Neural-network predictions for possibly hypothetical materials (not simulated directly).

## Ca2NiSn2 (space group C2/m)
ML-r2SCAN results
elastic constant C12: 34 GPa

## Ti2MnIn (space group P4/mmm)
ML-r2SCAN results
elastic constant C12: 70 GPa